Estimated by a model fitted to DFT

F4̄3m BeTe(110) with a Fm3̄m VN(100) overlayer by ML-predicted r2SCAN+rVV10 (remark: this method failed a lab check: work of separation) => work of separation 0.44 J/m2
P6₃/mmc Zn(0001) with a P6₃/mmc NiSb(0001) overlayer by ML-predicted r2SCAN+rVV10 => work of separation 2.57 J/m2
Fm3̄m Cu(111) with an Im3̄m W(100) overlayer by ML-predicted r2SCAN+rVV10 => work of separation 4.04 J/m2
Pnnm RuAs₂(001) with an I4̄2d ZnCN₂(110) overlayer by ML-predicted r2SCAN+rVV10 => work of separation 0.9 J/m2
Pm3̄m NbRh₃(110) with a P4₂/mnm RuO₂(100) overlayer by ML-predicted r2SCAN+rVV10 => work of separation 3.5 J/m2
P6/mmm LaZn₅(112̄1) with a P6₃/mmc Mg(101̄0) overlayer by ML-predicted r2SCAN+rVV10 => work of separation 1.83 J/m2
P63/mmc Ru(10-10) on Cmcm ZrSi(111) by ML-predicted r2SCAN+rVV10 => work of separation 4.38 J/m2
I4/mcm TiSb₂(101) with a P6̄2m Pd₂Ge(101̄0) overlayer by ML-predicted r2SCAN+rVV10 => work of separation 2.15 J/m2
Cmcm Zr₃AlN(021) with a Pm3̄m FeNi₃(110) overlayer by ML-predicted r2SCAN+rVV10 => work of separation 4.38 J/m2
Ibam Ba₂ZnSb₂(010) with a Pm3̄m K₃OI(110) overlayer by ML-predicted r2SCAN+rVV10 => work of separation 0.39 J/m2
I4/mcm Cr₅B₃(112) with a P6₃/mmc Co(0001) overlayer by ML-predicted r2SCAN+rVV10 => work of separation 4.86 J/m2
F4̄3m ZnS(110) with a Fm3̄m NdSe(100) overlayer by ML-predicted r2SCAN+rVV10 (remark: this method failed a lab check: work of separation) => work of separation 0.7 J/m2